compound & symmetry & case & method & remark & result \\
\hline
Rb$_2$Na$_2$Li$_2$P$_7$Se$_7$ & Pbca & - & ML-r2SCAN & - & E$_{form}$ -0.77 eV/atom \\
amorphous Zr62La21Sc17 oxynitride with 19% N & - & - & ML-r2SCAN with HSE06's shift & a learned potential made the glass; this method failed a lab check & estimated Tauc-plot optical bandgap 3.67 eV \\
Na$_{10}$SnW$_3$S$_{16}$ & I$\bar{4}$ & - & ML-r2SCAN & - & CBM effective mass 2.72 m_e \\
Nb12InGe2N & P-1 & - & ML-r2SCAN & - & plasma frequency ω$_p$ 2.56 eV \\
amorphous 44.9Al$_2$O$_3$-47.8GeO$_2$-7.2MgO (mol%) & - & - & an ML model of a learned potential & - & specific mass 3.27 g cm⁻³ \\
amorphous Si53Sc47 oxynitride with 23% N & - & - & ML-r2SCAN+rVV10 & a learned potential made the glass & formation energy -2.88 eV/atom \\
K2NbCuTe2Se2 & P21/c & at 300 K & ML-r2SCAN+rVV10 & - & lattice thermal conductivity κ$_l$ in the absence of isotopic disorder 0.51 W/m-K \\
Bi6As2RhN3 & Pm & - & ML-r2SCAN & - & E$_{form}$ 0.06 eV/atom \\
BaAg5Sn7 & Imm2 & - & ML-r2SCAN & - & E$_{form}$ -0.06 eV/atom \\
c-BN(110) covered by YPt$_3$ & - & - & ML-r2SCAN with HSE06 band edges & this method failed a lab check & φ$_{Bn}$ 2.63 eV \\
V$_2$O$_5$ & P2$_1$2$_1$2$_1$ & - & ML-r2SCAN+U & - & rigidity modulus 27.5 GPa \\
Ir(001) on MoSi2(110) (molybdenum disilicide structure) & - & - & ML-r2SCAN+rVV10 & this method failed a lab check & reversible work per unit area to separate the interface into two free surfaces 5.47 J m⁻² \\
Ba$_6$Cu$_2$N & P2$_1$/c & - & ML-PBEsol & - & intrinsic resistivity at 300 K 168 uOhm cm \\
In$_{0.4375}$Ga$_{0.5625}$P$_{0.5625}$Sb$_{0.4375}$/Al$_{0.5625}$Ga$_{0.4375}$As$_{0.3125}$P$_{0.6875}$ interface, coherently strained to (110)-oriented InP & - & - & ML-HSE06+SOC & this method failed a lab check & CBO (Al$_{0.5625}$Ga$_{0.4375}$As$_{0.3125}$P$_{0.6875}$ − In$_{0.4375}$Ga$_{0.5625}$P$_{0.5625}$Sb$_{0.4375}$) -0.07 eV \\
amorphous 29Nb$_2$O$_5$-43.9GeO$_2$-27.1TiO$_2$ (mol%) & - & - & ML-r2SCAN with HSE06's shift & a learned potential made the glass; this method failed a lab check & estimated Tauc-plot optical bandgap 4.36 eV \\
NaYSe$_2$ & P$\bar{4}$m2 & - & ML-r2SCAN+rVV10 & - & B$_0$ 44.5 GPa \\
In$_{0.625}$Ga$_{0.375}$As$_{0.5}$P$_{0.5}$/GaAs$_{0.5}$Sb$_{0.5}$ interface, coherently strained to (001)-oriented Zn$_{0.25}$Cd$_{0.75}$Se & - & - & ML-HSE06+SOC & this method failed a lab check & VBO (In$_{0.625}$Ga$_{0.375}$As$_{0.5}$P$_{0.5}$ − GaAs$_{0.5}$Sb$_{0.5}$) -0.49 eV \\
bilayer of Bi$_2$Te$_2$Se & - & - & ML-r2SCAN+rVV10 & this method failed a lab check & energy per unit area required to separate the layers 0.294 J m⁻² \\
amorphous 78SiO$_2$-15.2Y$_2$O$_3$-6.7Al$_2$O$_3$ (mol%) & - & - & ML-r2SCAN & a learned potential made the glass & estimated bandgap with tail states 4.72 eV \\
TiAl2 on InAlP2(001) & - & - & ML-r2SCAN with HSE06 band edges & this method failed a lab check & φ$_{Bn}$ 0.90 eV \\
Mn$_2$Cr(BS$_3$)$_3$(110) & C2/c & - & ML-RPBE & - & energy of hydrogen adsorption with the revised Perdew–Burke–Ernzerhof (RPBE) functional -0.02 eV \\
AlInSb$_2$O$_8$ & I$\bar{4}$ & - & ML-r2SCAN & - & m$_h$* 4.3 m_e \\
Zn$_8$WTe$_7$O$_{32}$ & C2 & antisite zinc on the oxygen sublattice (Zn$_{O}$) & ML-r2SCAN with HSE06 band edges & further charges may be stable & trap level E$_t$ − E$_v$ (0/-) 2.80 eV \\
Na4ZrPtF12 & R-3 & - & ML-r2SCAN+rVV10 & - & B$_0$ 39.7 GPa \\